Surrogate-model predictions

The Mn_i defect immediately neighbouring one C atom in place of a host Si atom in diamond cubic Si [Fd-3m] was studied in ML-estimated HSE06, where its complex binding energy with E_F at mid-gap equals 0.07 eV. Within estimated HSE06, Ca on B's site next to S on N's site in zinc-blende BN is found to have a binding energy when E_F lies at the conduction band's bottom of 0.66 eV. The Au_Si-Mg_Si complex in 4H-SiC was studied in ML-estimated HSE06, where its binding energy (positive if they attract) (between neutral defects) equals 0.53 eV. Within estimated HSE06, the first-neighbour pair formed by one Li atom in an interstitial position and F at an interstitial site in wurtzite GaN is found to have a neutral-state association energy of 3.43 eV. Within ML-estimated HSE06, Ca on Al's site next to Cd on Al's site in α-Al2O3 is found to have a binding energy (positive if they attract) (Fermi level at the valence band's top) of 0.09 eV. Within estimated HSE06, Ca on Hf's site next to Mo on Hf's site in monoclinic HfO2 [P21/c] is found to have an energy lowering upon pairing, Ca_Hf(-2) + Mo_Hf(-1) → Ca_Hf–Mo_Hf(-3) of -0.37 eV. Within ML-estimated HSE06, the first-neighbour pair formed by the Mg-on-Ce substitution and Li at an interstitial site in ceria (CeO2) [Fm-3m] is found to have a binding energy for all-neutral constituents of 3.28 eV. The Ga_As-Sr_Ga pair in zinc-blende GaAs was studied in estimated HSE06, where its binding energy (attraction positive) for Ga_As(0) + Sr_Ga(-1) → Ga_As–Sr_Ga(-1) equals 0.55 eV. Within ML-predicted HSE06, substitutional Br on the Ge site next to Ga at a site normally held by Ge in diamond-cubic Ge is found to have a binding energy when E_F lies at mid-gap of 1.02 eV. A fluorine atom occupying an oxygen lattice site neighboring the vanadium interstitial in hexagonal GeO2 was studied in ML-predicted HSE06, where its pairing energy (Fermi level at the host's own trapped hole's level, positive if bound) equals -1.07 eV. Within ML-predicted HSE06, the nearest-neighbour configuration of an extra O atom between lattice sites and substitutional C on the O site in baddeleyite (ZrO2) is found to have a pair binding energy at total charge +2 of 4.17 eV. Within ML-estimated HSE06, a complex of Ca at a Ti site and Nb in place of one Ti atom in anatase TiO2 is found to have an energy lowering upon pairing, Ca_Ti(-2) + Nb_Ti(+1) → Ca_Ti–Nb_Ti(-1) of 0.17 eV. Within ML-estimated HSE06, the Sc_C-V_C pair in diamond is found to have a binding energy at E_F = mid-gap of 8.09 eV. Ca on the Hf site paired with Mg on the Hf site in HfZrO4 [Pc] (an ordered alloy) was studied in ML-predicted HSE06, where its binding energy when E_F lies at mid-gap equals -0.54 eV. Within ML-predicted HSE06, the nearest-neighbour configuration of one C atom in place of a host Hf atom and substitutional Al on the Si site in hafnon, HfSiO4 is found to have a binding energy associated with Al_Si(-1) + C_Hf(-2) → Al_Si–C_Hf(-3) of -0.05 eV. Substitutional As on the Si site and Na substituting for Si side by side in quartz (SiO2) [P3221] was studied in ML-HSE06, where its binding energy (positive if they attract) (As_Si(+1) + Na_Si(-1) → As_Si–Na_Si(0)) equals 2.04 eV.